A fitted model's guesses (not simulated directly):

crystal; symmetry; method; plasma frequency [eV]
In3Al3La6Ca6Ge2; Pmmm; ML-r2SCAN meta-GGA; 1.67
GaCo3Mn2; Cmmm; ML-r2SCAN meta-GGA; 3.18
rhombohedral Fe17Sm2N3; -; ML-r2SCAN meta-GGA; 2.01
Zn3La4As; R-3m; ML-r2SCAN meta-GGA; 2.75
Rh3Ca2P; P4132; ML-r2SCAN meta-GGA; 2.37
Mn3Si2Ge2Pd; Cm; ML-r2SCAN meta-GGA; 2.65
SnLa2Si2; Cmm2; ML-r2SCAN meta-GGA; 2.97
Zn9PdRu2; Fmm2; ML-r2SCAN meta-GGA; 3.87
La2Sb3Te11; P-62m; ML-r2SCAN meta-GGA; 2.40
RhRuBaGe; F-43m; ML-r2SCAN meta-GGA; 4.07
Co3La6Ca; P21/m; ML-r2SCAN meta-GGA; 1.58
NaSiAs; P4/nmm; ML-r2SCAN+rVV10; 2.41